Estimates, from a fitted model

Columns: ML-estimated S-wave velocity [km/s]; ML-estimated Young's modulus [GPa]; ML-estimated Debye temperature Θ_D [kelvins]; ML-estimated thermal expansion coefficient [ppm/°C]; ML-estimated volume per atom [Å³/atom]
Co2Sb2TiZn (F-43m, #216): 2.75, 150, 332, 12, 17.3
Na0.968Ca0.04Al0.96Mg0.032Si2O6: 5.1, 200, 767, 7.8, 10.1
Mg2Ge0.79Sn0.196Si0.004Sb0.01: 3.57, 90, 445, 15, 22
CaTiSb (calcium titanium antimonide): 2.65, 80, 266, 14, 25
In0.76Al0.24Sb0.59As0.41: 2.21, 66, 234, 5.6, 30